Values estimated by a neural network

formula & space group & system & functional & remark & result \\
\hline
Cl$_3$H$_3$NSc & P$\bar{1}$ & (101) slab & ML-r²SCAN & - & ionisation energy 7.7 eV \\
Ga$_{61}$Te$_{22}$Ge$_{17}$ glass & - & - & ML-r2SCAN+D3 & a learned potential made the glass & energy of formation -0.2 eV per atom \\
WB (001) [I4$_1$/amd] on top of Ge$_2$As$_2$Te$_5$ (0001) [P$\bar{3}$m1] & - & - & ML-r2SCAN+rVV10 & this method failed a lab check & interfacial work of separation 1.0 J m⁻² \\
Fe$_4$InTa & F$\bar{4}$3m & - & ML-r²SCAN & - & plasma energy ħω_p 2.7 eV \\
AcBaGaS$_3$Se & Cmm2 & - & ML-r²SCAN & - & conduction-band effective mass 0.4 mₑ \\
Fe$_4$Si$_7$Ti$_4$ & I4/mmm & pair of Fe_Si and Si_Fe antisite defects, charge: 0 & ML-r²SCAN & - & site-exchange energy for two neighboring atoms 1.6 eV \\
a-SiO$_2$/(Al,Ti)O$_x$/a-HfO$_2$ (Al:Ti = 75:25 in the interlayer) & - & - & ML-r²SCAN & a learned potential made the glass; this method failed a lab check; the HfO2 is largely crystalline & Vth change 0.17 V \\
Ag$_6$Se$_8$TaV & P$\bar{4}$m2 & - & ML-r2SCAN+rVV10 & without LO-TO splitting & highest optical phonon frequency at Γ 304 cm-1 \\
BaN$_4$Na$_2$Th$_2$ & R$\bar{3}$m & - & ML-DD-RSH-CAM with spin-orbit coupling & - & estimated bandgap energy 2.2 eV \\
BiKTe$_2$ & P$\bar{3}$m1 & (10$\bar{1}$0) slab & ML-r2SCAN+rVV10 & - & ionisation energy 4.7 eV \\
CaO$_6$Si$_2$Zn & C2/c & - & ML-r2SCAN+U, with HSE06's ε∞ & - & static dielectric constant ε$_0$ 9 \\
β-Ga2O3/β-Al1.25In0.5Ga0.25O3 on β-AlGaO3(010) & - & - & an ML model of a dielectric-dependent hybrid + spin-orbit coupling & this method failed a lab check & VBO (β-Ga$_2$O$_3$ relative to β-Al$_{1.25}$In$_{0.5}$Ga$_{0.25}$O$_3$) 0.1 eV \\
AlCo$_2$GaRu$_4$ & P4/mmm & - & ML-r²SCAN & - & plasma energy ħω_p 4.4 eV \\
Ge$_{48}$Te$_{41}$Si$_{11}$ glass & - & - & ML-r2SCAN+rVV10 & a learned potential made the glass & formation energy E$_f$ 0.1 eV per atom \\
GaLi$_2$Zn & F$\bar{4}$3m & (111) slab & an ML model of the study of adsorption in HSE06+D4 (starting from r2SCAN's structures) & - & HSE06-D4 E$_{ad}$ of H -0.1 eV \\
YAg on GaP(110) & - & - & ML-r²SCAN & - & interfacial energy σ -1.3 J m⁻² \\